Machine-learning estimates for materials that may not exist (not simulated directly)

## Ta2AgLi3Sb2O12 in No. 201
ML-HSE results
predicted band gap: 4.02 eV

## ordered LiMg0.5Hg0.5As in No. 115
ML-HSE results
predicted band gap: 0.84 eV

## C14H22SiN4Se10 in No. 2
ML-HSE results
predicted band gap: 1.78 eV

## Li16P2ON8 in No. 1
ML-HSE results
predicted band gap: 4.16 eV

## NbNa3Se2S2 in No. 33
ML-HSE results
predicted band gap: 2.91 eV

## Rb12InGe4NbS18 in Cm
ML-DD-r²SCANH with spin-orbit coupling results
predicted band gap: 3.76 eV

## Ti6Ca2O13 in No. 12
ML-GW (G0W0 from r²SCAN+U) results
predicted band gap: 1.10 eV

## Al4Se5Te in Cmmm
ML-HSE results
predicted band gap: 0.93 eV

## Mg7ZnFe4H24 in Fm-3m
ML-HSE results
predicted band gap: 3.70 eV

## AuCl5 in P-1
ML-HSE results
predicted band gap: 2.29 eV

## MnKCs3P2 in No. 2
ML-HSE results
predicted band gap: 1.20 eV

## Rb2P2H3AuSe2O14 in No. 5
ML-HSE results
predicted band gap: 3.84 eV

## RhKI4 in No. 10
ML-HSE results
predicted band gap: 1.62 eV

## NaBiS2O8 in No. 155
ML-HSE results
predicted band gap: 5.69 eV

## MgY2Te3 in No. 167
ML-HSE results
predicted band gap: 0.00 eV

## Sr3GeO in No. 65
ML-HSE results
predicted band gap: 0.15 eV